Machine-learning estimates, not calculations

Crystal & Method & Remark & Work of separation [J m-2] \\
\hline
Ca(110) (Fm-3m)/NbIr3(100) (Pm-3m) & ML-predicted r2SCAN+rVV10 & - & 3.11 \\
Au(110) (Fm-3m)/KI(100) (Fm-3m) & ML-predicted r2SCAN+rVV10 & this method failed a lab check: work of separation & 0.55 \\
WC(10-11) (P-6m2)/TiH2(101) (I4/mmm) & ML-predicted r2SCAN+rVV10 & - & 3.73 \\
Fm-3m NaBr(110) on Pnma LaScO3(001) & ML-predicted r2SCAN+rVV10 & - & 0.98 \\
In(001) (I4/mmm)/MoP(10-11) (P-6m2) & ML-predicted r2SCAN+rVV10 & - & 2.33 \\
TaN(10-10) (P-6m2)/AlB2(10-12) (P6/mmm) & ML-predicted r2SCAN+rVV10 & - & 2.97 \\
ZrB12(110) (Fm-3m)/Ca2Ge(011) (Pnma) & ML-predicted r2SCAN+rVV10 & this method failed a lab check: work of separation & 2.85 \\
Pm-3m ZrRu(110) on P6/mmm ThNi2(10-11) & ML-predicted r2SCAN+rVV10 & - & 3.34 \\
ThSe(100) (Fm-3m)/SrHfO3(010) (Pnma) & ML-predicted r2SCAN+rVV10 & this method failed a lab check: work of separation & 1.52 \\
HfSiO4(110) (I41/amd)/K2PtS2(011) (Immm) & ML-predicted r2SCAN+rVV10 & - & 0.41 \\
MgAl2C2(10-11) (P-3m1)/RbCl(100) (Fm-3m) & ML-predicted r2SCAN+rVV10 & - & 0.34 \\
Ni3Si(100) (Pm-3m)/BaO2(001) (I4/mmm) & ML-predicted r2SCAN+rVV10 & this method failed a lab check: work of separation & 3.49 \\